| compound | symmetry | case | theory | remark | result |
|---|---|---|---|---|---|
| CaO₂(001) (I4/mmm) deposited on Po(110) (Pm3̄m) | - | - | ML-r2SCAN+rVV10 | this method failed a lab check | work of separation W_sep 0.45 J m-2 |
| calcium lead tungsten oxide CaPbW₂O₈ | I4̄ | - | ML-DFT (r2SCAN) | - | shear modulus 32.4 GPa |
| Sr₀.₅Ca₀.₅Zr₀.₇₅Hf₀.₂₅O₃/Sr₀.₅Pb₀.₅Zr₀.₂₅Sn₀.₇₅O₃ interface, (001) orientation, at the in-plane lattice constant of CaZr₀.₅Ge₀.₅O₃ | - | - | an ML model of a dielectric-dependent hybrid + spin-orbit coupling | this method failed a lab check | barrier height for electrons going from Sr₀.₅Ca₀.₅Zr₀.₇₅Hf₀.₂₅O₃ to Sr₀.₅Pb₀.₅Zr₀.₂₅Sn₀.₇₅O₃ -0.79 eV |
| iron chromium telluride FeCr₂Te₄ | C2/m | neutral Cr monovacancy, Cr-rich | ML-DFT (r2SCAN) | - | formation energy E_f 1.27 eV |
| ScPd3 on Si(111) | - | - | ML-r2SCAN with HSE06 band edges | this method failed a lab check | Ec − EF at the interface 0.56 eV |
| LaSc₀.₅In₀.₅O₃/LaGa₀.₅Sc₀.₅O₃ interface, (001) orientation, at the in-plane lattice constant of CaHfO₃ | - | - | an ML model of a dielectric-dependent hybrid + spin-orbit coupling | this method failed a lab check | barrier height for holes going from LaSc₀.₅In₀.₅O₃ to LaGa₀.₅Sc₀.₅O₃ 0.04 eV |
| SrNi₃Bi₃ intermetallic | Pm3̄ | - | ML-DFT (r2SCAN) | - | enthalpy of formation -0.18 eV per atom |
| Co₃W/amorphous HfSiO₄ gate stack | - | - | ML-DFT (r2SCAN) | a learned potential made the glass; this method failed a lab check | effective work function (EWF) 4.43 eV |
| yttrium scandium sulfide YScS₃ | P2₁/c | - | ML-hybrid DFT (HSE06) | - | predicted band gap 2.54 eV |
| zirconium cobalt antimonide Zr₅CoSb₃ | P6₃/mcm | - | ML-DFT (r2SCAN) | - | enthalpy of formation -0.73 eV per atom |
| GaLiSeS | Cc | Se monovacancy | ML-DD-RSH-CAM | further charges may be stable | (0/−) level relative to the valence band maximum 3.37 eV |
| V₃Ni/amorphous SiO₂ gate stack | - | - | ML-DFT (r2SCAN) | a learned potential made the glass; this method failed a lab check | effective work function (EWF) 4.11 eV |
| titanium gallium carbide Ti₄GaC₂ | P6₃/mmc | neutral C monovacancy, C-rich | ML-DFT (r2SCAN) | - | formation energy E_f 3.34 eV |
| Mg₂Tb₄SrBaO₁₀ | P1̄ | - | ML-DFT (r2SCAN) | - | valence-band hole effective mass 2.36 m_0 |
| CaMg₂Bi₂(0001) (P3̄m1) deposited on NiSb(0001) (P6₃/mmc) | - | - | ML-r2SCAN+rVV10 | this method failed a lab check | work of separation W_sep 2.03 J m-2 |
| Mn3GaC on CdS(0001) | - | - | ML-r2SCAN with HSE06 band edges | this method failed a lab check | Ec − EF at the interface 0.07 eV |